Machine-learning estimates, not calculations

Formula & Method & Remark & Work of separation [J/m²] \\
\hline
Fm-3m Ca(110) on Pm-3m TiRu(111) & surrogate r2SCAN+rVV10 & - & 2.71 \\
TiAl (101)/Sr-terminated SrZrO3 (010) interface & surrogate r2SCAN+rVV10 & this method failed a lab check: a work of adhesion's change between two substrates & 1.09 \\
KAs (001)/Ca4As2O (001) interface & surrogate r2SCAN+rVV10 & - & 0.55 \\
Y (0001)/YAlO3 (001) interface & surrogate r2SCAN+rVV10 & this method failed a lab check: a work of adhesion's change between two substrates & 2.1 \\
Ba2MgWO6 (110)/BaO (100) interface & surrogate r2SCAN+rVV10 & - & 0.51 \\
Pnma Ru2Si(100) on Fm-3m Ag(110) & surrogate r2SCAN+rVV10 & - & 2.95 \\
P-6m2 NbN(10-11) on P63/mmc Ru(10-10) & surrogate r2SCAN+rVV10 & - & 4.86 \\
hexagonal C (0001)/ScS (100) interface & surrogate r2SCAN+rVV10 & - & 0.38 \\
Pb (111)/KTaO3 (110) interface & surrogate r2SCAN+rVV10 & this method failed a lab check: a work of adhesion's change between two substrates & 0.44 \\
Fm-3m GdSb(100) on P4/mmm NbRu(110) & surrogate r2SCAN+rVV10 & - & 2.79 \\
ScSe (100)/Tm2O2S (0001) interface & surrogate r2SCAN+rVV10 & this method failed a lab check: work of separation & 1.55 \\
RuO2 (101)/VRh3 (111) interface & surrogate r2SCAN+rVV10 & - & 3.4 \\
GdTaO4 (001)/GaAs (110) interface & surrogate r2SCAN+rVV10 & - & 0.66 \\
Fm-3m Cu(100) on I4/mcm Mo5Ge3(100) & surrogate r2SCAN+rVV10 & - & 2.56 \\
Pbcn FeAl3Si2(110) on R-3m PtCoO2(0001) & surrogate r2SCAN+rVV10 & - & 6.01 \\
AlB2-type YSi2 (11-20)/NiGe (101) interface & surrogate r2SCAN+rVV10 & - & 2.42 \\